Values estimated by a neural network for possibly hypothetical materials (not calculations).

ML-r2SCAN+rVV10 with HSE06 band edges gives Pnma YScO3(100) on R-3 ZnGeO3(0001) a valence offset (film less substrate) of 0.62 eV.
ML-HSE predicts that Al2Mg2O5 in Cmcm, orthorhombic has a predicted band gap of 6.08 eV.
an ML model of the study of adsorption in HSE06+D4 (starting from r2SCAN+rVV10's structures) predicts that the (80-1) Ga3RhCa3 surface in C2/m, monoclinic has an adsorption energy of H by HSE06+D4 of -0.67 eV.
ML-r²SCAN predicts that Zr4C2ON in P2/m, monoclinic (remark: without LO-TO splitting) has a highest zone-center phonon frequency of 624 cm-1.